Task: estimate the ML-r2SCAN result for Zr$_6$NiAg in I4/mmm.
Answer: volume 20.6 Å³/atom